Machine-learning estimates, not calculations

Calculations on Nb on Hf's site next to Nb on Hf's site in monoclinic HfO2 with ML-estimated HSE06 yield a fixed-charge binding energy (q = -1) of 0.2 eV.